These calculated values have been blurred a little, so none is exact

With approximate HSE06, we obtain for a Ge_Ga substitution paired with Mg replacing a Ga atom in wurtzite GaN (P63mc) a stabilization energy of the pair in Ge_Ga(+1) + Mg_Ga(-1) → Ge_Ga–Mg_Ga(0) of 0.55 eV. With approximate HSE06, we obtain for a vacancy left by a missing P atom paired with a vacancy left by a missing Ga atom at nearest-neighbour distance in zinc-blende GaP (F-43m) (remark: v_Ga can rearrange into a lower defect; v_P can rearrange into a lower defect) a fixed-charge binding energy (q = +2) of 2.39 eV.